Estimates, from a fitted model

Columns: ML-estimated phononic thermal conductivity [W/(m K)]; ML-estimated room-temperature thermal conductivity [W/(cm K)]; ML-estimated elastic modulus [GPa]; ML-estimated Debye temperature [K]
AsMo6S8: 6.3, 0.034, 120, 320
Cu₂Ga₀.₁₈Ge₀.₈₂Se₃: 2.1, 0.016, 58, 245
Zn₂Ni₃As: 3.0, 0.27, 140, 317